Estimates for ideal, clean interfaces

We ran surrogate r2SCAN+rVV10 on tetragonal TiH<sub>2</sub> (101)/trigonal CaMg<sub>2</sub>N<sub>2</sub> (10-11) (remark: this method failed a lab check: work of separation) and found that its work of separation is 1.04 J/m².
We ran surrogate r2SCAN+rVV10 on I4/mmm NbGa3(101) on P-31m SrSb2O6(10-11) (remark: this method failed a lab check: work of separation) and found that its work of separation is 2.17 J/m².
We ran surrogate r2SCAN+rVV10 on cubic NiAl (110)/hexagonal CaIn<sub>2</sub>P<sub>2</sub> (0001) (remark: this method failed a lab check: work of separation) and found that its work of separation is 2.05 J/m².
We ran surrogate r2SCAN+rVV10 on hexagonal NiSb (0001)/tetragonal Hf<sub>5</sub>Te<sub>4</sub> (110) and found that its work of separation is 2.12 J/m².
We ran surrogate r2SCAN+rVV10 on hexagonal WB<sub>2</sub> (0001)/tetragonal HfH<sub>2</sub> (101) and found that its work of separation is 3.86 J/m².
We ran surrogate r2SCAN+rVV10 on body-centered cubic W (110)/FeB-type ZrGe (001) and found that its work of separation is 3.45 J/m².
When Ca (111)/antifluorite-type Na<sub>2</sub>O (110) is calculated with surrogate r2SCAN+rVV10 (remark: this method failed a lab check: a work of adhesion's change between two substrates), the work of separation is 1.05 J/m².
When C2/c BiO2(100) on F-43m ZnS(110) is calculated with surrogate r2SCAN+rVV10, the work of separation is 0.52 J/m².
When rhombohedral GeSb<sub>2</sub>Te<sub>4</sub> (0001)/rhombohedral Sb<sub>2</sub>Te<sub>3</sub> (0001) is calculated with surrogate r2SCAN+rVV10, the work of separation is 0.34 J/m².
We ran surrogate r2SCAN+rVV10 on cubic ScSe (100)/WC-type ZrTe (11-20) and found that its work of separation is 1.14 J/m².
We ran surrogate r2SCAN+rVV10 on trigonal AlPO<sub>4</sub> (10-10)/rhombohedral MnTiO<sub>3</sub> (01-12) and found that its work of separation is 1.33 J/m².
We ran surrogate r2SCAN+rVV10 on tetragonal MoO<sub>2</sub> (100)/orthorhombic TiGe<sub>2</sub> (111) and found that its work of separation is 1.26 J/m².